Surrogate-model predictions

ML-predicted r2SCAN+rVV10 gives Os(0001) on InPO₄(010) (remark: this method failed a lab check: work of separation) a work of separation per unit area of 1.24 J m-2.

ML-predicted r2SCAN+rVV10 gives Li(111) on YB₆(111) a work of separation per unit area of 1.35 J m-2.

ML-predicted r2SCAN+rVV10 gives Ir(001)/N-terminated Ta₂N(0001) (remark: this method has passed no lab check, and failed one on pairs that react) an interface separation energy of 3.43 J m-2.

ML-predicted r2SCAN+rVV10 gives tetragonal MoO₂(100) on ThNiSn(110) (remark: this method failed a lab check: work of separation) a work of separation per unit area of 1.8 J m-2.

ML-predicted r2SCAN+rVV10 predicts that PrPt₂(100) on TbMg(110) has a work of separation per unit area of 2.82 J m-2.

ML-predicted r2SCAN+rVV10 predicts that LuPd(110) on tetragonal MoO₂(100) has a work of separation per unit area of 2.56 J m-2.

ML-predicted r2SCAN+rVV10 predicts that CoS₂(100) on Gd₂BiO₂(001) has a work of separation per unit area of 3.19 J m-2.

ML-predicted r2SCAN+rVV10 predicts that Pm-3m ScPd3(100) on Pnma PtGe(001) has a work of separation per unit area of 3.07 J m-2.

ML-predicted r2SCAN+rVV10 gives PdGa(100) on Pt₂B(0001) a work of separation per unit area of 3.19 J m-2.

ML-predicted r2SCAN+rVV10 gives I4/mmm Sr3Ti2O7(001) on I-42d CuInTe2(001) a work of separation per unit area of 0.38 J m-2.

ML-predicted r2SCAN+rVV10 predicts that Ni(111)/VC(110) (remark: this method has passed no lab check, and failed one on pairs that react) has an interface separation energy of 4.79 J m-2.

ML-predicted r2SCAN+rVV10 predicts that Y(0001)/Sn-terminated Zr₂SnC(0001) (remark: this method has passed no lab check, and failed one on pairs that react) has an interface separation energy of 3.03 J m-2.